Estimated by a model fitted to DFT

With ML-predicted HSE, we obtain for La on Al's site next to interstitial C in alpha-Al2O3 (space group R-3c) (remark: shallow levels aren't counted) a (+2/+1) double donor level above the valence band of 2.6 eV.
Calculations on Va_O–Se_O in rutile TiO2 (space group P4_2/mnm, #136) with ML-HSE (remark: shallow levels aren't counted) yield a (+4/+2) transition level above the valence band of 1.18 eV.
Calculations on O_i–In_Hf in baddeleyite-type HfO2 with ML-predicted HSE (remark: shallow levels aren't counted) yield a (-1/-3) transition level above the valence band of 2.7 eV.
Calculations on N_Si–Ga_Si in zinc-blende SiGe (modeled as an ordered alloy) with ML-estimated HSE (remark: shallow levels aren't counted) yield a (-1/-2) double acceptor level above the valence band of 1.01 eV.
With estimated HSE, we obtain for Mn on Ga's site next to interstitial Cu in wurtzite GaN (space group P63mc) an association energy for (Mn_Ga–Cu_i)^••• from Mn_Ga^• + Cu_i^•• (energy released on pairing) of -0.21 eV.
Calculations on Te_O–Ge_Y in cubic Y2O3 (space group Ia-3, #206) with ML-predicted HSE yield an association energy for Fermi energy at mid-gap (energy released on pairing) of 1.62 eV.
Calculations on Va_Ta-mediated Cr_Ta diffusion in tantalum carbide (TaC) (space group Fm-3m, #225) (rock-salt) with ML-r²SCAN yield a migration barrier of 4.77 eV.
Calculations on Va_Ca–Zn_Ca in fluorite CaF2 with ML-HSE (remark: shallow levels aren't counted) yield a (+1/0) donor level above the valence band of 1.19 eV.
Calculations on Pd_i migration in indium oxide (In2O3) (space group Ia-3, #206) (bixbyite, singly positive) with surrogate r²SCAN yield a migration barrier of 0.66 eV.
Calculations on O_Mg–F_O in magnesium oxide (MgO) (space group Fm-3m, #225) with ML-predicted HSE yield an association energy for (F_O–O_Mg)^•• from F_O^• + O_Mg^• (energy released on pairing) of 0.43 eV.
With ML-HSE, we obtain for Na_i–C_i in 2H-MoS2 (space group P6_3/mmc, #194) an association energy for (C_i–Na_i)′ from C_i′ + Na_i^• + e⁻ (energy released on pairing) of 0.89 eV.
Calculations on Va_Si-mediated Ca_Si diffusion in nickel silicide (NiSi2) (space group Fm-3m, #225) (fluorite-type) with estimated r²SCAN yield a migration barrier of 2.05 eV.